Crystal	Theory	Remark	Result
CrSi$_{3}$/amorphous HfO$_{2}$ interface	ML-r2SCAN meta-GGA	a learned potential made the glass	W$_{sep}$ (unrelaxed) 1.77 J m-2
amorphous Zr$_{67}$Fe$_{23}$B$_{10}$ (at.%)	ML-r2SCAN meta-GGA	a learned potential made the glass	mass density ρ$_{m}$ 6.65 g/cm^3